{"formula": "PoO2 (polonium dioxide)", "sg": "Pnma, no. 62", "xc": "ML-PBE0", "predicted Eg^SOC [eV]": 3.21}
{"formula": "NiO8OsSb2Sr2", "sg": "Cm, no. 8", "xc": "ML-hybrid DFT (HSE06)", "predicted Eg^SOC [eV]": 1.70}